Estimates from a network trained on simulations (not first-principles results)

crystal	space group	case	functional	E_surf [J m⁻²]
ScCoGe	Pnma	(001) surface	ML-r²SCAN	1.91
YHfNb3VAu(210) surface	F-43m	-	ML-r²SCAN	1.84
Cu5O4F(100) surface	P2_1/m	-	ML-r2SCAN+U+rVV10	0.83
GdRh2(118) surface	I4_1/amd	-	ML-r²SCAN	1.74
Si2Sn2CO(110) surface	I4_1md	-	ML-r²SCAN	0.68
Mg2MoB5	Cmcm	(021) surface	ML-r²SCAN	2.12
Ba2PtCu(102) surface	Amm2	-	ML-GGA-PBEsol	0.49
LiBiSe2(01-13) surface	P3m1	-	ML-r2SCAN+rVV10	0.43
Ti6YSnO(014) surface	Pmn2_1	-	ML-r²SCAN	1.70
TiMo2K(001) surface	P4_2/mmc	-	ML-r²SCAN	0.15
Nd3Al11Cu5Ni4(100) surface	I4_1/amd	-	ML-r²SCAN	1.57
YSrAuGe2Si(010) surface	Fmmm	-	ML-r²SCAN	1.02
potassium pentavanadate(10-10) surface	P31m	-	ML-r²SCAN	0.50
Mg3TaGa2(11-20) surface	R-3c	-	ML-r²SCAN	1.06
Sc3Tl6Mo3WO24	Pna21	(001) surface	ML-r²SCAN	0.66
Fe3Cu4O8	P-1	(201) surface	ML-r²SCAN	0.88